Rough figures, taken from calculations and perturbed at random.

The approximate r2SCAN data give the migration barrier (along [0 0 1]) for Cr interstitial migration in β-trisilicon tetranitride (2+ charge state, unpaired electrons: 4) as about 0.56 eV.
Checked the approximate HSE06 transition level above valence band (+2/+1) for a substitutional La impurity at the Zr site in m-zirconium(IV) oxide (remark: the host may rearrange around La_Zr(+1); the host may rearrange around La_Zr(+2)) and got about -0.32 eV.
Going by approximate r2SCAN, the migration barrier (within the (0 0 1) plane) for F interstitial migration in 4H-carborundum (1- charge state) should be 3.1 eV.
The approximate r2SCAN conduction band offset (In0.5Ga0.5As less InP) for the In0.5Ga0.5As/InP(001) interface is about -0.49 eV.
This section concerns vacancy-assisted diffusion of substitutional N on Si sites in 4H-carborundum (1+ charge state) (remark: In r2SCAN a form with the empty site further from the guest, or the host further rearranged, lies up to 0.9 eV below the lowest compact form; In r2SCAN the search met a form with two or more host atoms on other elements' sites, 7.3 eV under the path's top; The program warned of excitonic_instability at the lowest form or on the highest hop, so an electronic state may not be the lowest; At the highest saddle the closed shell isn't the lowest electronic state), whose migration barrier (within the (0 0 1) plane) in approximate HSE06 is about 7.8 eV.
Approximate r2SCAN+rVV10 with HSE06 band edges | HfS2(0001) (P-3m1) on a Ba3P2O8(0001) (R-3m) substrate | conduction offset (film less substrate) | -6.0 eV
Note that the approximate HSE06 with spin–orbit coupling hole barrier from the first layer into the second for the Ge/Ge0.65625Si0.34375 heterojunction grown on Si0.03125Ge0.96875(001) is about 0.3 eV.
Entry for the Cl–Cl complex (Cl_O–Cl_O) in monoclinic gallium sesquioxide: approximate HSE06 binding energy (positive if they attract) (between neutral defects) = about -0.18 eV.
For the electron barrier from the lower sheet into the upper of MoSi2N4 on Mo0.75W0.25Te2, approximate r2SCAN+rVV10 with HSE06 band edges yields 0.0 eV.
Based on approximate HSE06, the migration barrier (within the (0 0 1) plane) for Hf interstitial migration in wurtzite zinc monoxide (4+ charge state) is estimated at 2.05 eV.
Property: shift of the electron barrier; system: Ga for Ge in plane 4 (site 3, with 2 Ge and 2 Si as neighbours) at a contact of amorphous Ti0.50(Si,Ge)0.50 on Si0.5Ge0.5, sample 1; approximate r2SCAN (VASP, unrelaxed, k points: 2) value: about 0.7 eV.
We consider a Σ7(123) grain boundary in Mo, second form, with C in hole 1, for which the approximate r2SCAN segregation energy per defect is about -2.58 eV.
This section concerns Pt3Mn on an a-SiO2 substrate (remark: a learned potential made the glass; doubtful), whose hole barrier in approximate r2SCAN with HSE06 band edges is about 4.19 eV.
In this work, the conduction offset (film less substrate) for P-3m1 La2O3(0001) on P42/mmc PtS(101) at the approximate r2SCAN+rVV10 with HSE06 band edges level is about 1.78 eV.
Method: approximate r2SCAN; property: unrelaxed work of separation; structure: crystalline HfTiN2 on an a-ZrO2 substrate, interfacial oxygen 2 nm⁻² (remark: a learned potential made the glass); value: about 4.06 J/m².
With approximate r2SCAN, the top of the highest hop in which the guest moves for vacancy-assisted diffusion of substitutional Pd on Ti sites in rock-salt titanium(III) nitride is 1.21 eV.
This section concerns RbH(100) (Fm-3m) on a KAs(001) (P2_12_12_1) substrate, whose valence offset (film less substrate) in approximate r2SCAN+rVV10 with HSE06 band edges is -2.57 eV.
